SrSnPoN6 [C2] was studied in ML-r²SCAN+U shifted to the HSE06 gap, where its refractive index at 589 nm equals 2.8.
CaLuO(BO₃) [Pnma] was studied in ML-r²SCAN shifted to the HSE06 gap, where its refractive index at 589 nm equals 1.8.
MnIBr [C2/m] was studied in ML-r²SCAN+U+rVV10 shifted to the HSE06 gap, where its refractive index at 589 nm equals 2.1.
Sr₄Zr₃PuN₈ [R3̄m] was studied in ML-r²SCAN shifted to the HSE06 gap, where its refractive index at 589 nm equals 3.1.
Al₄SiC₄ [P1̄] was studied in ML-r²SCAN shifted to the HSE06 gap, where its refractive index at 589 nm equals 2.8.
Na₂BePbSe₄ [I4̄] was studied in ML-r²SCAN+rVV10 shifted to the HSE06 gap, where its refractive index at 589 nm equals 3.0.
Within ML-r²SCAN+rVV10 shifted to the HSE06 gap, NaBaO(OH) [P2₁] is found to have a refractive index at 589 nm of 1.8.
CaZr(VO4)2 [C2/m] was studied in ML-r²SCAN shifted to the HSE06 gap, where its refractive index at 589 nm equals 2.0.
SrGaPO₅ [C2/c] was studied in ML-r²SCAN shifted to the HSE06 gap, where its refractive index at 589 nm equals 1.7.
GaSb₂O₅ [Cc] was studied in ML-r²SCAN+U shifted to the HSE06 gap, where its refractive index at 589 nm equals 2.2.
SrCrO(TaO₄) [C2/c] was studied in ML-r²SCAN+U shifted to the HSE06 gap, where its refractive index at 589 nm equals 2.1.
Within ML-r²SCAN+rVV10 shifted to the HSE06 gap, C₁₅H₁₄Se₄ [P1̄] is found to have a refractive index at 589 nm of 2.2.
ordered Rb₁.₅K₀.₅ThS₃ [C2/m] was studied in ML-r²SCAN+rVV10 shifted to the HSE06 gap, where its refractive index at 589 nm equals 2.2.
Li4MnV3(AsO4)4 [Pm] was studied in ML-r²SCAN+U shifted to the HSE06 gap, where its refractive index at 589 nm equals 1.9.
Within ML-r²SCAN+rVV10 shifted to the HSE06 gap, Na₂ReCl₆ [Fm3̄m] is found to have a refractive index at 589 nm of 1.9.
RbTl₂VCl₅ [Immm] was studied in ML-r²SCAN+U shifted to the HSE06 gap, where its refractive index at 589 nm equals 1.9.